Hf2NbC3 (space group Pnma), (201) surface
functional: ML-r2SCAN meta-GGA
work function φ: 3.5 eV

ordered SrAgAs0.5P0.5 (space group No. 187)
functional: ML-r²SCAN+rVV10
G-modulus: 39 GPa

Ca5VN5 (space group Cm)
functional: ML-r2SCAN meta-GGA
conduction-band effective mass: 1.0 m0

Ca3Sb4 (space group P63/m), Ga on Sb's site
functional: ML-DD-RSH-CAM
remark: further charges may be stable
(−/0) CTL above the VBM: 0.4 eV

Ni2In on Ga2AsSb(001)
functional: ML-r²SCAN with HSE06 band edges
remark: this method failed a lab check
Schottky barrier Φn: 0.1 eV

interface of PbHfxSn1−xO3 (x = 0.75) with BiYO3 grown on LaScO3(001)
functional: an ML model of a dielectric-dependent hybrid + spin-orbit coupling
remark: this method failed a lab check
conduction band offset (second layer relative to the first layer): 0.7 eV

Rb3Zn2SbO6 (space group P63/mcm)
functional: ML-r²SCAN+U
bulk elastic modulus: 90 GPa

ScTi/a-ZrO2 interface
functional: ML-r2SCAN meta-GGA
remark: a learned potential made the glass; this method failed a lab check
effective gate work function φm,eff: 3.6 eV

NaF(100) (Fm-3m) covered by MoTe2(0001) (P63/mmc)
functional: ML-r²SCAN+rVV10
remark: this method failed a lab check
ideal work of separation (W_sep): 0.3 J m-2

RhCu2Sn (space group No. 194), (10-10) surface
functional: ML-r2SCAN meta-GGA
work function φ: 4.6 eV

BaGeTeO6 (space group No. 149), Ni_O defect
functional: ML-r²SCAN with HSE06 band edges
remark: further charges may be stable
(0/+) CTL above the VBM: 3.0 eV

ordered Li4Al1.5In0.5P3S11 (space group No. 156), Mg_P defect
functional: ML-HSE06 hybrid DFT
remark: further charges may be stable
(−/0) CTL above the VBM: 0.9 eV